Rough figures, taken from calculations and perturbed at random

| compound | case | theory | binding energy of the complex formed via Se_Si(0) + v_Si(-1) → Se_Si–v_Si(-1) [eV] |
|---|---|---|---|
| c-Si | vacancy on the Si sublattice and Se at a site normally held by Si on neighbouring sites | approximate HSE06 | 2.23 |